ML estimates (not calculations):

With ML-r²SCAN+rVV10, we obtain for Bi4 Ca2 Mg1 Zn1 (I4̄m2, No. 119) a T_vis of a 10 nm film of 30 %.
With ML-r²SCAN+rVV10, we obtain for Ba2 Ca1 O1 Sb2 Sr1 (Cmcm, No. 63) a maximum phonon frequency of 380 1/cm.